FeSi2O4·2H2O in C2/c by ML-DFT-r2SCAN -> incompressibility 49.2 GPa
tetragonal ZrO2(101) deposited on Tl3Mn6O11(10-10) [P-3m1] by ML-r2SCAN+rVV10 (remark: this method failed a lab check) -> work of separation 1.37 J/m^2